ML estimates for materials that may not exist

ML-r2SCAN predicts that Al2SnTeIr (Amm2) has an absorption of a small sphere in water (400 to 700 nm) of 10.6 μm²/μm³.
ML-r2SCAN+rVV10 gives Sc2InTe9Pd (P3m1, no. 156) an absorption of a small sphere in water (400 to 700 nm) of 15.9 μm²/μm³.
ML-r2SCAN gives Ru5Ni6Co2Al4Mn3 (P4/mmm, no. 123) an absorption of a small sphere in water (400 to 700 nm) of 13.1 μm²/μm³.
ML-r2SCAN+rVV10 predicts that Ba2Ge2As7Se13 (Cmcm) has an absorption of a small sphere in water (400 to 700 nm) of 8.78 μm²/μm³.
ML-r2SCAN predicts that PbAl5Mn2Y2Ca (P1, no. 1) has an absorption of a small sphere in water (400 to 700 nm) of 14.6 μm²/μm³.
ML-r2SCAN predicts that La3MnRh3Ga2 intermetallic (P-62m, no. 189) has an absorption of a small sphere in water (400 to 700 nm) of 13.9 μm²/μm³.
ML-r2SCAN predicts that Y3N2S (P-3m1, no. 164) has an absorption of a small sphere in water (400 to 700 nm) of 11.4 μm²/μm³.
ML-r2SCAN predicts that In6Ge2Sb (C2/m, no. 12) has an absorption of a small sphere in water (400 to 700 nm) of 6.46 μm²/μm³.
ML-r2SCAN gives HfCuZn2 intermetallic (Cmcm, no. 63) an absorption of a small sphere in water (400 to 700 nm) of 16.6 μm²/μm³.
ML-r2SCAN gives Cu3Co3Ga7Zn6Sc6Mg3 (F-43m, no. 216) an absorption of a small sphere in water (400 to 700 nm) of 14.0 μm²/μm³.
ML-r2SCAN predicts that LaNi2As2 (I4/mmm) has an absorption of a small sphere in water (400 to 700 nm) of 21.2 μm²/μm³.
ML-r2SCAN gives Ga4NiAg2Hg intermetallic (R-3m, no. 166) an absorption of a small sphere in water (400 to 700 nm) of 11.3 μm²/μm³.
ML-r2SCAN predicts that Y2PS (I4_1/amd, no. 141) has an absorption of a small sphere in water (400 to 700 nm) of 11.5 μm²/μm³.
ML-r2SCAN gives Zn2SrInMg2Sc2 (Cm, no. 8) an absorption of a small sphere in water (400 to 700 nm) of 19.6 μm²/μm³.
ML-r2SCAN gives Cu4Au3Rh2 (C2/m) an absorption of a small sphere in water (400 to 700 nm) of 16.9 μm²/μm³.
ML-r2SCAN gives PtRu2CdSc2Y4 (Cmcm, no. 63) an absorption of a small sphere in water (400 to 700 nm) of 15.9 μm²/μm³.